Properties predicted by machine learning (not simulated directly):

## In5Sb3 in #140, (102) facet
ML-r²SCAN+rVV10 results
surface energy per unit area: 0.47 J/m2

## TiN(001) deposited on Al-ended LiAlO2(101)
ML-r²SCAN+rVV10 with HSE06 band edges results
electron Schottky barrier: 2.11 eV

## GeAsS bilayer
ML-r²SCAN+rVV10 results
remark: this method failed a lab check
work of separation W_sep: 0.263 J/m2

## BaLi8MgSb4 in #62, Li and Sb on each other's sites, charge: 0
ML-r2SCAN meta-GGA results
antisite pair formation energy (nearby sites): 2.92 eV

## Ca3Nb2O8 in #166
ML-r²SCANh results
high-frequency dielectric constant: 3.37

## Pd6AuGe in #123
ML-HSE06 hybrid DFT results
estimated E_g: 0.00 eV

## ZnO(000-1)/Hf2Ga3 interface
ML-r²SCAN with HSE06 band edges results
remark: this method failed a lab check
electron Schottky barrier: 0.12 eV

## Rh(100) contact to 1L HfS2
ML-r²SCAN+rVV10 with HSE06 band edges results
remark: this method failed a lab check
electron Schottky barrier: 0.60 eV

## Ir3Si4 in #139, (001) facet
ML-r²SCAN+rVV10 results
surface energy per unit area: 1.62 J/m2

## Ga4Te3S2O in #143
ML-HSE06 hybrid DFT results
high-frequency dielectric constant: 6.60

## crystalline Lu/a-HfO2 interface, with 7 interfacial O atoms per nm²
ML-r2SCAN meta-GGA results
remark: a learned potential made the glass; this method failed a lab check
effective metal work function: 3.35 eV

## NiZnGa2 in #123
ML-r2SCAN meta-GGA results
formation energy from the elements: -0.11 eV per atom

## Sb24Ga76 glass
ML-r²SCAN+D3 results
remark: a learned potential made the glass
estimated energy gap excluding band tails: 1.43 eV

## ZrTi2C in #164, (01-18) facet
ML-r2SCAN meta-GGA results
workfunction: 3.62 eV

## amorphous Ga42La33Al25 oxynitride with 8% N
ML-r2SCAN meta-GGA results
remark: a learned potential made the glass
estimated band gap (tail states included): 3.27 eV

## SrLaSbSe in R3m, Sb vacancy
ML-r²SCAN+rVV10 with HSE06 band edges results
remark: further charges may be stable
charge-state transition level (+/0) referenced to the VBM: 0.81 eV